Estimated by a model fitted to DFT

crystal, method, remark, result
osmium(0001) (P63/mmc) grown on titanium monosilicide (110) (Pnma), surrogate r2SCAN+rVV10, -, separation work 4.28 J m⁻²
Sr2Nb5O9(001) (P4/mmm) grown on calcium selenide (100) (Fm-3m), surrogate r2SCAN+rVV10, this method failed a lab check: work of separation, separation work 1.5 J m⁻²
Rb2Se3(010) (Cmc21) grown on CZTS(001) (I-4), surrogate r2SCAN+rVV10, -, separation work 0.82 J m⁻²
carbon(100) (Fd-3m) grown on ruthenium ditelluride (100) (Pa-3), surrogate r2SCAN+rVV10, -, separation work 2.36 J m⁻²
interface between aluminum(111) and calcium zirconate (001), surrogate r2SCAN+rVV10, this method failed a lab check: a work of adhesion's change between two substrates, ideal work of separation (W_sep) 1.16 J m⁻²
Ba2PCl(01-12) (R-3m) grown on YCuS2(001) (Pnma), surrogate r2SCAN+rVV10, -, separation work 0.64 J m⁻²
P4/mcc NbTe4(111) on Fd-3m HfMo2(111), surrogate r2SCAN+rVV10, -, separation work 3.19 J m⁻²
tungsten mononitride (0001) (P-6m2) grown on strontium uranate (01-12) (R-3m), surrogate r2SCAN+rVV10, this method failed a lab check: work of separation, separation work 2.54 J m⁻²
yttrium diboride (10-11) (P6/mmm) grown on iridium triantimonide (110) (Im-3), surrogate r2SCAN+rVV10, this method failed a lab check: work of separation, separation work 2.27 J m⁻²
YIr2(111) (Fd-3m) grown on strontium fluoride (111) (Fm-3m), surrogate r2SCAN+rVV10, this method failed a lab check: work of separation, separation work 0.83 J m⁻²
germanium dioxide (110) (P42/mnm) grown on zirconium dichloride (0001) (R3m), surrogate r2SCAN+rVV10, -, separation work 0.39 J m⁻²
YMg(100) (Pm-3m) grown on radium(110) (Im-3m), surrogate r2SCAN+rVV10, -, separation work 0.95 J m⁻²
Pnma CaTiO3(010) on Pbca PdS2(001), surrogate r2SCAN+rVV10, -, separation work 0.68 J m⁻²
cadmium chloride (0001) (R-3m) grown on platinum tetrafluoride (110) (Fdd2), surrogate r2SCAN+rVV10, -, separation work 0.19 J m⁻²
chrome carbide (001) (Pnma) grown on calcium stannate (10-14) (R-3), surrogate r2SCAN+rVV10, this method failed a lab check: work of separation, separation work 2.87 J m⁻²
magnesium selenide (100) (Fm-3m) grown on strontium cyanamide (01-12) (R-3m), surrogate r2SCAN+rVV10, -, separation work 0.8 J m⁻²
P4/mmm MnPd(110) on R-3m SrCN2(01-12), surrogate r2SCAN+rVV10, this method failed a lab check: work of separation, separation work 0.78 J m⁻²
iron platinum (100) (P4/mmm) grown on CuAu3(111) (Pm-3m), surrogate r2SCAN+rVV10, -, separation work 3.11 J m⁻²
LaRh2(111) (Fd-3m) grown on Te2SO7(110) (Pmn21), surrogate r2SCAN+rVV10, this method failed a lab check: work of separation, separation work 1.9 J m⁻²
trinickel phosphide (100) (I-4) grown on aluminum antimonide (100) (F-43m), surrogate r2SCAN+rVV10, this method failed a lab check: work of separation, separation work 2.32 J m⁻²
interface between nickel(111) and vanadium carbide (110), surrogate r2SCAN+rVV10, "this method has passed no lab check, and failed one on pairs that react", ideal work of separation (W_sep) 4.79 J m⁻²
potassium lutetium sulfide (10-14) (R-3m) grown on BaAgP(11-20) (P63/mmc), surrogate r2SCAN+rVV10, -, separation work 0.7 J m⁻²
copper gallium diselenide (110) (I-42d) grown on strontium pyroniobate (010) (Cmc21), surrogate r2SCAN+rVV10, -, separation work 0.74 J m⁻²
ScPd3(110) (Pm-3m) grown on terbium oxytelluride (103) (I4/mmm), surrogate r2SCAN+rVV10, this method failed a lab check: work of separation, separation work 1.77 J m⁻²